Neural-network predictions for real and hypothetical materials:

compound, method, remark, result
amorphous 84.1SiO2-13.3TiO2-2.6Al2O3 (mol%), ML-r²SCAN, a learned potential made the glass, ΔE_form -2.95 eV atom⁻¹
amorphous Sb88La12 oxynitride with 35% N, ML-r²SCAN, a learned potential made the glass, predicted electronic gap counting tail states 2.03 eV